According to ML-r²SCAN+rVV10 with HSE06 band edges, a Ti2InN (0001) contact on Rb2SnCl6 (111) (remark: this method failed a lab check) has a Schottky barrier to the conduction band of -0.15 eV. According to ML-r²SCAN+rVV10 with HSE06 band edges, a ScS (100) contact on NbO2 (101) (remark: this method failed a lab check) has a Schottky barrier to the conduction band of 0.37 eV. According to ML-r²SCAN+rVV10 with HSE06 band edges, P4/mmm NbRu(111) on Pmna PdP2O6(210) (remark: this method failed a lab check) has a Schottky barrier to the conduction band of 2.43 eV. At the ML-r²SCAN+rVV10 with HSE06 band edges level, P63/mmc Re(10-10) on I4/mmm Ca4Sb2O(001) (remark: this method failed a lab check) shows a Schottky barrier to the conduction band of 0.31 eV.